Estimates for ideal, clean interfaces

compound & method & work of separation [J m⁻²] \\
\hline
NiSi(001) [Pnma]/Nb3S4(10-10) [P63/m] interface & ML-estimated r2SCAN+rVV10 & 1.88 \\
Fm-3m InTe(111) on I4/mmm VNi3(101) & ML-estimated r2SCAN+rVV10 & 2.7 \\